Machine-learning estimates, not calculations

At the ML-HSE06 level, the Sn–Co complex (Sn_Hf–Co_i) in m-hafnium oxide (remark: shallow levels aren't counted) shows an ε(3+/2+) − Ev of 1.35 eV.